Surrogate-model predictions for real and hypothetical materials:

| formula | method | remark | static k value |
|---|---|---|---|
| amorphous Ta27.1Ti1.7O71.2 | ML-DFT (r2SCAN) | a learned potential made the glass | 20 |
| amorphous Zn64P24Ge12 oxide | ML-DFT (r2SCAN) | a learned potential made the glass | 10 |
| amorphous In12.4Zn9.6Ga9.2Si8.8O59.8 | ML-DFT (r2SCAN) | a learned potential made the glass | 11 |
| amorphous Al36.5Si1.6Ca2O59.9 | ML-DFT (r2SCAN) | a learned potential made the glass | 9 |
| amorphous SnTeSe (atomic ratio Sn:Te:Se = 9:45:46) | ML-DFT (r2SCAN) | a learned potential made the glass | 22 |
| amorphous Hf14.3Al14.3Zr7.1O64.3 | ML-DFT (r2SCAN) | a learned potential made the glass | 16 |
| amorphous Zr18.3Ti11.9La3.7O66 | ML-DFT (r2SCAN) | a learned potential made the glass | 25 |
| amorphous Si65Ca18N17 oxide | ML-DFT (r2SCAN) | a learned potential made the glass | 6.0 |
| amorphous Si24.8B6.9Zr2.8O65.5 | ML-DFT (r2SCAN) | a learned potential made the glass | 4.3 |
| amorphous Ta51Hf33La16 oxide | ML-DFT (r2SCAN) | a learned potential made the glass | 19 |
| amorphous Ta22.7Ba10.2O67.1 | ML-DFT (r2SCAN) | a learned potential made the glass | 16 |
| amorphous Ge32Te64S4 | ML-DFT (r2SCAN) | a learned potential made the glass | 26 |